At the ML-r²SCAN+rVV10 level, a Pt (110) [Fm$\bar{3}$m]/Zr$_{3}$Te (110) [I$\bar{4}$] stack shows an interfacial contact potential of 1.95 eV.
According to ML-r2SCAN, neutral v$_\text{Ni}$ in CaNiGe$_{2}$ (calcium nickel germanide) (space group Cmcm) has a vacancy-induced change in total magnetic moment of 0.002 μ_B.
According to ML-r2SCAN, Ti2Co2Si (space group P4/mbm) has a tensile modulus of 211 GPa.
At the ML-r2SCAN level, Mo16Ni31Ir (space group Fmm2) shows a DOS at the Fermi level of 0.75 per eV per atom.
At the ML-r²SCAN + SOC level, K$_{2}$Li$_{2}$GeO$_{4}$ (space group P$\bar{1}$) shows a bandgap (r2SCAN, SOC included) of 4.46 eV.
At the ML-r²SCAN+rVV10 level, Pd(111) on VB(111) (CrB structure) shows an interfacial separation of 1.73 Å.
According to ML-r2SCAN, Y$_{3}$Mg$_{9}$Pd$_{2}$ intermetallic (space group Immm) has an imaginary part of the interband dielectric function at 1.25 eV of 23.9.
According to ML-r2SCAN, Y$_{3}$Ti$_{2}$NiAgRh$_{4}$ (space group I$\bar{4}$) has a current spin polarization of 3 %.
At the ML-r²SCAN+rVV10 level, amorphous Te45B32Si23 oxide (remark: a learned potential made the glass) shows an average cation coordination number of 3.79.
According to ML-r²SCAN+rVV10, C$_{12}$H$_{12}$BrPS (space group P$\bar{1}$) has a m$_{dh}$* of 8.1 m0.
According to ML-r2SCAN, TlDy$_{6}$S$_{4}$ (thallium dysprosium sulfide) (space group C2/m) has a calculated density of 8.38 g/cm^3.
According to ML-r2SCAN, ScSn$_{4}$Ir$_{3}$Rh intermetallic (space group Amm2) has an imaginary part of the interband dielectric function at 5 eV of 11.3.
At the ML-r²SCAN with HSE06's shift level, non-crystalline ZrO$_{2}$–HfO$_{2}$–SiO$_{2}$ (45 mol% ZrO$_{2}$, 45 mol% HfO$_{2}$, 10 mol% SiO$_{2}$) (remark: a learned potential made the glass; this method failed a lab check) shows a n at 633 nm of 2.087.
According to ML-r2SCAN, Sc$_{2}$PdIn$_{2}$ intermetallic (space group I4$_{1}$/amd) has an imaginary part of the interband dielectric function at 1.5 eV of 25.7.
According to ML-r²SCAN+rVV10 shifted to the HSE06 gap, Rb2Ga2ZrSe6 (space group C2/m) has a direct absorption coefficient at 589 nm of 0.4 per μm.
According to ML-r2SCAN, Ti$_{4}$Ga$_{9}$Mo$_{3}$Pt$_{2}$ intermetallic (space group Imma) has an imaginary part of the interband dielectric function at 3 eV of 16.9.